# Machine-learning estimates for materials that may not exist

trigonal CaSb₄Te₇ (#164), Ca diffusion via vacancies, ion charge: 2, path: the easiest / ML-HSE06 on a learned potential's paths / migration energy ΔEm: 1.56 eV
Sn2S3 (Pnma), S migration by the interstitial mechanism, path: the easiest / ML-HSE06 on a learned potential's paths / migration energy ΔEm: 0.52 eV
Cd3HgS4 (P-43m), S migration by the interstitial mechanism, path: the easiest / ML-HSE06 on a learned potential's paths / migration energy ΔEm: 0.54 eV
Ga4Sn3Hg2Se6O3 (Pnma), O migration by the vacancy mechanism, charge: -2, path: the easiest / ML-r2SCAN+rVV10 on a learned potential's paths / migration energy ΔEm: 1.09 eV
cubic Ge₈BiN₇ (#216), interstitial Ge diffusion, ion charge: 3, path: the easiest / ML-r2SCAN on a learned potential's paths / migration energy ΔEm: 0.80 eV
trigonal ScCsTeSe (#164), interstitial Se diffusion, path: the easiest / ML-HSE06 on a learned potential's paths / migration energy ΔEm: 0.40 eV
monoclinic Pb₂Ge₃O₈ (#12), Pb diffusion via vacancies, ion charge: 2, path: the easiest / ML-r2SCAN+rVV10 on a learned potential's paths / migration energy ΔEm: 1.04 eV
trigonal Ti₄SrO₉ (#150), interstitial Sr diffusion, ion charge: 2, path: the easiest / ML-r2SCAN on a learned potential's paths / migration energy ΔEm: 1.73 eV